Within ML-r²SCAN+rVV10 with HSE06 band edges, AuSn$_4$ (110) on top of Ba$_3$As$_2$O$_8$ (0001) (remark: this method failed a lab check) is found to have an electron barrier of 2.86 eV. Within ML-r²SCAN+rVV10 with HSE06 band edges, Fm-3m YP(100) on P212121 BaGeO3(001) (remark: this method failed a lab check) is found to have an electron barrier of 0.91 eV.